Surrogate-model predictions

Within surrogate r2SCAN+rVV10, In2Ge2O7 (010) covered by PtSe2 (0001) (remark: this method failed a lab check: work of separation) is found to have a work of separation of 0.5 J/m².
TaNi2 (001) covered by TaB (111) was studied in surrogate r2SCAN+rVV10, where its work of separation equals 4.8 J/m².
Within surrogate r2SCAN+rVV10, Fm-3m InTe(100) on F-43m CuI(110) (remark: this method failed a lab check: work of separation) is found to have a work of separation of 0.3 J/m².
a TiAl (101)/ScB2 (10−11) (aluminium diboride structure) stack was studied in surrogate r2SCAN+rVV10 (remark: this method has passed no lab check, and failed one on pairs that react), where its work of separation equals 3.2 J/m².
Within surrogate r2SCAN+rVV10, Th (111) covered by Ag3Sn (100) is found to have a work of separation of 2.3 J/m².
Ta2GaC (0001) covered by ScAl3 (110) was studied in surrogate r2SCAN+rVV10, where its work of separation equals 3.7 J/m².
Within surrogate r2SCAN+rVV10, CuTe (001) covered by Y2C (0001) is found to have a work of separation of 2.2 J/m².
a Ni (111)/OsB2 (210) (ruthenium diboride structure) stack was studied in surrogate r2SCAN+rVV10 (remark: this method has passed no lab check, and failed one on pairs that react), where its work of separation equals 3.8 J/m².
Mg3Sb2 (0001) covered by NbGa3 (101) was studied in surrogate r2SCAN+rVV10 (remark: this method failed a lab check: work of separation), where its work of separation equals 1.5 J/m².
Within surrogate r2SCAN+rVV10, Fm-3m ZrC(100) on Pm-3m LiTl(100) is found to have a work of separation of 1.9 J/m².
CaAg (010) covered by Ta2GaC (0001) was studied in surrogate r2SCAN+rVV10, where its work of separation equals 2.2 J/m².
I-4 Zr3Te(110) on Pnma SrRuO3(100) was studied in surrogate r2SCAN+rVV10, where its work of separation equals 4.1 J/m².
Within surrogate r2SCAN+rVV10, Ba3SiO5 (112) covered by SiO2 (001) (I-42d) is found to have a work of separation of 1.5 J/m².
Within surrogate r2SCAN+rVV10, Pm-3m Ni3Si(110) on Fm-3m Ir2P(111) is found to have a work of separation of 4.8 J/m².
Within surrogate r2SCAN+rVV10, cubic GeTe (111) covered by Bi2Ru2O7 (111) (remark: this method failed a lab check: work of separation) is found to have a work of separation of 1.1 J/m².
MnTiO3 (01-12) covered by CaPtF6 (01-12) was studied in surrogate r2SCAN+rVV10, where its work of separation equals 1.2 J/m².
Within surrogate r2SCAN+rVV10, Cmcm BaPd(111) on P4/mbm YB4(110) is found to have a work of separation of 2.9 J/m².
Ag2O3 (010) covered by Bi2GeO5 (100) was studied in surrogate r2SCAN+rVV10, where its work of separation equals 1.8 J/m².
Within surrogate r2SCAN+rVV10, Cmcm YGe(001) on Cmce P(010) (remark: this method failed a lab check: work of separation) is found to have a work of separation of 1 J/m².
Nb3Pt (110) covered by HgPo (110) was studied in surrogate r2SCAN+rVV10, where its work of separation equals 2.9 J/m².
Within surrogate r2SCAN+rVV10, I4/mmm Pa(110) on P63/mmc ScTe(10-10) is found to have a work of separation of 1.6 J/m².
Within surrogate r2SCAN+rVV10, SrMoO4 (001) covered by Y2BiO2 (001) (remark: this method failed a lab check: work of separation) is found to have a work of separation of 2 J/m².
InN (11-20) covered by YPd3 (110) was studied in surrogate r2SCAN+rVV10 (remark: this method failed a lab check: work of separation), where its work of separation equals 2.3 J/m².
Within surrogate r2SCAN+rVV10, Li (100) covered by SrHg (100) is found to have a work of separation of 1.4 J/m².
Within surrogate r2SCAN+rVV10, FePt (001) covered by LaPt2 (100) is found to have a work of separation of 3.8 J/m².
Cmcm NiB(110) on Pa-3 PdAs2(110) was studied in surrogate r2SCAN+rVV10, where its work of separation equals 2.2 J/m².
Within surrogate r2SCAN+rVV10, NaF (100) covered by TaC (100) (remark: this method failed a lab check: work of separation) is found to have a work of separation of 1.1 J/m².
SrPd5 (0001) covered by Ir3Si (101) was studied in surrogate r2SCAN+rVV10, where its work of separation equals 4 J/m².
Within surrogate r2SCAN+rVV10, Sr2Ge (100) covered by cubic TaN (100) (remark: this method failed a lab check: work of separation) is found to have a work of separation of 0.8 J/m².
BeSe (110) covered by rhombohedral LaAlO3 (10-14) was studied in surrogate r2SCAN+rVV10, where its work of separation equals 1.9 J/m².
RuSb2 (101) covered by Zn (0001) was studied in surrogate r2SCAN+rVV10 (remark: this method failed a lab check: work of separation), where its work of separation equals 1.4 J/m².
Within surrogate r2SCAN+rVV10, P213 PdGa(100) on Fm-3m HfN(100) is found to have a work of separation of 2.3 J/m².